{"formula": "trigonal NaTlF4", "sg": "P3121, no. 152", "xc": "ML-r²SCAN", "remark": "without LO-TO splitting", "highest zone-center phonon [cm⁻¹]": 455}
{"formula": "TiAl(101) on MoO2(−101) (tugarinovite structure)", "xc": "ML-r2SCAN+rVV10", "remark": "this method failed a lab check", "work of separation [J/m²]": 3.1}
{"formula": "cubic InSb(100)/Ta2Se9(001) [P-1] interface", "xc": "ML-r2SCAN+rVV10 with HSE06 band edges", "valence offset (film less substrate) [eV]": 0.8}
{"formula": "tetragonal Sc2FePdC(110) slab", "sg": "P4/mmm, no. 123", "xc": "ML-GGA-PBEsol", "surface energy [J/m²]": 1.9}
{"formula": "Rb4YMgScF12", "sg": "I4", "xc": "ML-HSE", "estimated band gap [eV]": 8.9}
{"formula": "OsAg/a-HfO2 interface", "xc": "ML-r²SCAN", "remark": "a learned potential made the glass", "unrelaxed work of separation [J/m²]": 0.7}
{"formula": "tetragonal Cu18Si8Ni3Ge4", "sg": "P4/mmm, no. 123", "xc": "ML-GGA-PBEsol", "formation energy [eV per atom]": -0.1}
{"formula": "Se3Cu", "sg": "Pm", "case": "(10-1) surface", "xc": "ML-r²SCAN", "adsorption energy of S by r2SCAN [eV]": 0.5}
{"formula": "tetragonal AgBiF4(110) slab", "sg": "I41/amd, no. 141", "case": "from the bulk band edges", "xc": "ML-r²SCAN", "ionization energy [eV]": 6.4}
{"formula": "tetragonal Al14Zn3Ge3As7N13", "sg": "I-42m, no. 121", "xc": "ML-r²SCAN", "mean lattice thermal conductivity with one isotope of each element at 300 K by the Boltzmann equation in r2SCAN [W/(m K)]": 44}
{"formula": "triclinic FrNa3TiO4", "sg": "P-1, no. 2", "xc": "ML-r²SCAN", "bulk modulus [GPa]": 46}
{"formula": "Te41Sb33In15As11 glass", "xc": "ML-r²SCAN", "remark": "a learned potential made the glass", "static dielectric constant": 39}
{"formula": "Nb6OsPt", "sg": "Pm-3", "case": "(312) surface", "xc": "ML-r²SCAN", "surface energy [J/m²]": 2.8}
{"formula": "rhombohedral HgPb2Sb2(0001) slab", "sg": "R-3m, no. 166", "xc": "ML-GGA-PBEsol", "work function [eV]": 4.1}
{"formula": "orthorhombic V2CdH23C13ClO7", "sg": "Amm2, no. 38", "xc": "ML-HSE", "electronic permittivity": 2.7}
{"formula": "Ga(010)–1L-Sb2Te3 interface", "xc": "ML-r2SCAN+rVV10 with HSE06 band edges", "remark": "this method failed a lab check", "electron barrier [eV]": -0.2}
{"formula": "rhombohedral MnPd4Al3", "sg": "R-3m, no. 166", "xc": "ML-r²SCAN", "bulk modulus [GPa]": 160}
{"formula": "rhombohedral NiLa2SnO6", "sg": "R-3, no. 148", "xc": "ML-r²SCAN", "electron effective mass [electron masses]": 2.3}
{"formula": "Te55Bi30W15 glass", "xc": "ML-r2SCAN+rVV10", "remark": "a learned potential made the glass", "formation energy [eV/atom]": 0.0}
{"formula": "tetragonal SrZrPt2(113) slab", "sg": "P4/mmm, no. 123", "xc": "ML-r²SCAN", "work function [eV]": 3.0}
{"formula": "monoclinic K2Co3V2O8(OH)2", "sg": "C2/m, no. 12", "xc": "ML-r2SCAN+U", "bulk modulus [GPa]": 74}
{"formula": "hexagonal W2TcC3(11-20) slab", "sg": "P-6m2, no. 187", "xc": "ML-r²SCAN", "work function [eV]": 4.7}
{"formula": "tetragonal Mn4Zn3Fe8Pt", "sg": "I4mm, no. 107", "xc": "ML-r²SCAN", "mean linear thermal expansion at 300 K [ppm/K]": 13}
{"formula": "VTe2–1L-WSSe (S side down) interface", "xc": "ML-r2SCAN+rVV10 with HSE06 band edges", "remark": "this method failed a lab check", "electron barrier [eV]": 0.8}
{"formula": "Rh(111)–1L-WSSe (S side down) interface", "xc": "ML-r2SCAN+rVV10 with HSE06 band edges", "remark": "this method failed a lab check", "electron barrier [eV]": 0.8}
{"formula": "NaBMoO5", "sg": "C2/c", "case": "(110) surface", "xc": "ML-r²SCAN", "ionization energy [eV]": 7.1}
{"formula": "tetragonal K2Li7W7F43", "sg": "I4mm, no. 107", "xc": "ML-r2SCAN+rVV10", "bulk modulus [GPa]": 26}
{"formula": "monoclinic MoMn2PtN", "sg": "Cm, no. 8", "xc": "ML-r2SCAN, quasi-harmonic to first order", "mean linear thermal expansion at 300 K by r2SCAN [10⁻⁶/K]": 9}
{"formula": "bilayer of FeOCl", "xc": "ML-r2SCAN+rVV10", "remark": "this method failed a lab check", "work of separation [J/m²]": 0.22}
{"formula": "CuZn(110)–1L-phosphorene interface", "xc": "ML-r2SCAN+rVV10", "unrelaxed work of separation [J/m²]": 1.0}
{"formula": "F-43m GaP(110) on P63/mmc WSe2(0001), fit 2", "xc": "ML-r2SCAN+rVV10 with HSE06 band edges", "valence offset (film less substrate) [eV]": -0.7}
{"formula": "stannite copper cadmium germanium sulfide", "xc": "ML-r²SCAN", "static dielectric constant": 11}